Surrogate-model predictions for materials that may not exist:

We ran ML-r2SCAN and r2SCAN+rVV10 on NbH4Al(CO3)(OH)2 (space group Cm) and found that its optical dielectric constant is 2.87.

When Sn(NO3)2 (space group P213) is calculated with ML-HSE06, the optical dielectric constant is 2.71.

We ran ML-r²SCAN on BeSi2O5 (space group I4/mmm) and found that its ion-clamped dielectric constant (r²SCAN) is 2.40.

We ran ML-r²SCAN on sodium gadolinium titanium oxide (NaGdTiO4) (space group P4/nmm) and found that its optical dielectric constant is 4.16.

We ran ML-r2SCAN and HSE06 on lead titanium oxide (PbTi2O5) (space group C2) and found that its optical dielectric constant is 5.15.

When Li3CdSbO5 (space group P-1) is calculated with ML-HSE06, the optical dielectric constant is 3.43.

When cesium scandium indium sulfide (Cs2ScInS4) (space group Pmmn) is calculated with ML-HSE06, the optical dielectric constant is 4.02.

When Na8CdIn6TiS16 (space group P2/m) is calculated with ML-r²SCAN, the ion-clamped dielectric constant (r²SCAN) is 6.11.

We ran ML-r2SCANh on LiTaTeO6 (space group R3) and found that its optical dielectric constant is 4.22.

When cadmium nickel fluoride (Cd2NiF6) (space group P-62m) is calculated with ML-HSE06, the optical dielectric constant is 2.64.

We ran ML-HSE06 on Y11AgTa4O28 (space group P2) and found that its optical dielectric constant is 4.38.

We ran ML-r²SCAN on UO2Br2 (space group Pnma) and found that its optical dielectric constant is 4.30.

We ran ML-HSE06 on Ca5TeO6 (space group C2/m) and found that its optical dielectric constant is 3.81.

When ZnSbCl7 (space group C2/c) is calculated with ML-r²SCAN, the optical dielectric constant is 3.14.

We ran ML-HSE06 on hafnium tungsten oxide (HfWO5) (space group Imma) and found that its optical dielectric constant is 3.62.

When Ni2SeO5 (space group I4mm) is calculated with ML-HSE06, the optical dielectric constant is 3.67.